Surrogate-model predictions for known or invented materials (not first-principles results):

We ran ML-HSE06 with spin–orbit coupling on the Si0.5Ge0.375Sn0.125/Ge interface, (110) orientation, at the in-plane lattice constant of Zn0.5Mg0.5S and found that its estimated band gap of Si0.5Ge0.375Sn0.125 is 0.53 eV.